Machine-learning estimates, not calculations

According to estimated HSE06 hybrid DFT, Mg on Si's site next to interstitial Na in 4H-SiC [P63mc] has an E$_b$ (Mg$_{Si}^{0}$ + Na$_{i}^{+1}$ → (Mg$_{Si}$-Na$_{i}$)$^{+1}$, > 0 is attractive) of 0.52 eV. At the ML-estimated HSE06 hybrid DFT level, Se on Si's site next to interstitial F in diamond cubic Si [Fd-3m] shows an E$_b$ (neutral defects, > 0 is attractive) of 1.52 eV.